Machine-learning estimates, not calculations

gallium(III) antimonide, lithium–vacancy pair moving on the gallium sublattice, charge state -1
functional: ML-estimated HSE
migration barrier: 1.5 eV

A-lanthanum sesquioxide, lanthanum-site silicon adjacent to oxygen-site chlorine
functional: surrogate HSE
pairing energy (($\mathrm{Cl_{O}}$–$\mathrm{Si_{La}}$)$^{×}$ formed from $\mathrm{Cl_{O}}^{•}$ + $\mathrm{Si_{La}}$′, energy cost of separating the pair): 1 eV

monoclinic hafnium(IV) oxide (space group P2$_{1}$/c, No. 14), hafnium-site iron adjacent to hafnium-site aluminum
functional: surrogate HSE
pairing energy (neutral defects, energy cost of separating the pair): 0.67 eV

aluminium nitride, interstitial chlorine atom adjacent to nitrogen-site sulfur
functional: ML-predicted HSE
pairing energy (($\mathrm{S_{N}}$–$\mathrm{Cl_{i}}$)$^{••}$ formed from $\mathrm{S_{N}}^{•}$ + $\mathrm{Cl_{i}}^{•}$, energy cost of separating the pair): -0.51 eV

β-gallium sesquioxide, oxygen-site sulfur adjacent to gallium-site rhenium
functional: ML-HSE
remark: shallow levels aren't counted
charge-state transition level (5+/4+) referenced to the VBM: 0.85 eV

anatase titanium(IV) oxide, arsenic hopping between interstitial positions, charge state -1
functional: ML-estimated r²SCAN
migration barrier: 1.16 eV

elemental silicon, titanium–vacancy pair moving on the silicon sublattice, charge state 0
functional: estimated r²SCAN
migration barrier: 1.94 eV

gallium mononitride, gallium-site hafnium adjacent to gallium-site carbon
functional: estimated HSE
pairing energy (($\mathrm{C_{Ga}}$–$\mathrm{Hf_{Ga}}$)$^{••}$ formed from $\mathrm{C_{Ga}}^{•}$ + $\mathrm{Hf_{Ga}}^{•}$, energy cost of separating the pair): 0.04 eV

α-quartz SiO2 (space group P3221), B on Si's site next to interstitial Cu
functional: ML-predicted HSE
pairing energy (($\mathrm{B_{Si}}$–$\mathrm{Cu_{i}}$)′′ formed from $\mathrm{B_{Si}}$′ + $\mathrm{Cu_{i}}$′, energy cost of separating the pair): -0.35 eV

zinc-blende InP (space group F-43m), Be on In's site next to Mn on In's site
functional: surrogate HSE
pairing energy (($\mathrm{Be_{In}}$–$\mathrm{Mn_{In}}$)$^{×}$ formed from $\mathrm{Be_{In}}$′ + $\mathrm{Mn_{In}}^{•}$, energy cost of separating the pair): 0.3 eV

wurtzite beryllium monoxide (space group P6$_{3}$mc, No. 186), beryllium-site scandium adjacent to beryllium-site boron
functional: surrogate HSE
pairing energy (($\mathrm{B_{Be}}$–$\mathrm{Sc_{Be}}$)$^{×}$ formed from $\mathrm{B_{Be}}$′ + $\mathrm{Sc_{Be}}^{•}$, energy cost of separating the pair): 2.01 eV

orthorhombic nickel monosilicide, manganese–vacancy pair moving on the silicon sublattice
functional: ML-predicted r²SCAN
migration barrier: 1.72 eV

gallium monoarsenide, interstitial carbon atom adjacent to arsenic-site fluorine
functional: ML-predicted HSE
remark: shallow levels aren't counted
charge-state transition level (2+/+) referenced to the VBM: 0.25 eV

ordered Hf$_{0.5}$Zr$_{0.5}$O$_{2}$ (space group Pc, No. 7), hafnium-site zinc adjacent to hafnium-site titanium, alloy with ordered site occupancy
functional: ML-predicted HSE
remark: shallow levels aren't counted
charge-state transition level (2+/+) referenced to the VBM: 0.45 eV

bulk 2H-moly disulfide, chlorine hopping between interstitial positions, charge state -1
functional: ML-estimated HSE
migration barrier: 1.01 eV

3C-carborundum, vanadium hopping between interstitial positions, charge state 0
functional: ML-predicted r²SCAN
migration barrier: 2.02 eV